Machine-learning estimates, not calculations

{"formula": "HfZrO4", "sg": "Pc", "case": "Sc migration by the interstitial mechanism, ordered ferroelectric, charge +3", "xc": "ML-HSE06", "migration barrier [eV]": 2.49}
{"formula": "zinc blende GaSb", "sg": "F-43m, #216", "case": "Ca diffusing interstitially, 2+ charge state", "xc": "ML-predicted r2SCAN", "migration barrier [eV]": 1.27}
{"formula": "In2O3", "sg": "Ia-3", "case": "Te migration by the vacancy mechanism, bixbyite, on O's site, paired with a vacancy of O, charge +2", "xc": "ML-r2SCAN", "migration barrier [eV]": 2.64}
{"formula": "anatase TiO2", "sg": "I41/amd, #141", "case": "vanadium diffusing interstitially, 2+ charge state", "xc": "surrogate r2SCAN", "migration barrier [eV]": 1.15}
{"formula": "LaAlO3", "sg": "R-3c", "case": "Se migration by the interstitial mechanism, rhombohedral, charge -2", "xc": "ML-estimated HSE06", "migration barrier [eV]": 1.29}
{"formula": "BAs", "sg": "F-43m", "case": "Lu migration by the vacancy mechanism, zinc-blende, on B's site, paired with a vacancy of B, charge +1", "xc": "ML-r2SCAN", "migration barrier [eV]": 4.02}
{"formula": "zinc blende GaP", "sg": "F-43m, #216", "case": "Ru diffusing interstitially, 1+ charge state", "xc": "ML-HSE06", "migration barrier [eV]": 0.87}
{"formula": "MgO", "sg": "Fm-3m", "case": "Cl migration by the interstitial mechanism, rock-salt, charge -1", "xc": "ML-predicted r2SCAN", "migration barrier [eV]": 1.48}
{"formula": "NiSi2", "sg": "Fm-3m", "case": "Lu migration by the vacancy mechanism, fluorite-type, on Ni's site, paired with a vacancy of Ni", "xc": "ML-estimated r2SCAN", "migration barrier [eV]": 3.21}
{"formula": "4H-SiC", "sg": "P63mc, #186", "case": "Ta diffusing interstitially, 3+ charge state", "xc": "surrogate HSE06", "migration barrier [eV]": 2.44}
{"formula": "diamond-cubic C", "sg": "Fd-3m, #227", "case": "C-vacancy-assisted migration of C-site Bi, 1+ charge state", "xc": "ML-estimated HSE06", "migration barrier [eV]": 11.27}
{"formula": "HfO2", "sg": "P21/c", "case": "Cd migration by the vacancy mechanism, monoclinic, on Hf's site, paired with a vacancy of Hf, charge -6", "xc": "ML-r2SCAN", "migration barrier [eV]": 2.36}